Learned estimates of DFT results for known or invented materials (not first-principles results).

Within ML-r²SCAN, monoclinic hafnium zirconium nitride Hf₅Zr₆N₁₅ (C2/m) is found to have a B0 of 204 GPa. tetragonal LaTiBiSbPt₆ (I4̄2m) was studied in ML-r²SCAN, where its B0 equals 136 GPa. monoclinic hafnium scandium nitride HfSc₁₃N₁₀ (C2/c) was studied in ML-r²SCAN, where its B0 equals 158 GPa. Within ML-r²SCAN, trigonal LiPt₃Cu intermetallic (P3m1) is found to have a B0 of 187 GPa. Within ML-r²SCAN+rVV10, monoclinic C₇H₅TiNO₅ (P2₁/c) is found to have a B0 of 24.6 GPa. Within ML-r²SCAN, orthorhombic holmium ruthenium boride HoRu₂B₂ (Fddd) is found to have a B0 of 197 GPa. rhombohedral cesium chromium tin sulfide Cs₂Cr₃SnS₈ (R3̄m) was studied in ML-r²SCAN, where its B0 equals 48.8 GPa. Within ML-r²SCAN, orthorhombic lutetium zinc oxide Lu₂Zn₂O₅ (Pnma) is found to have a B0 of 144 GPa.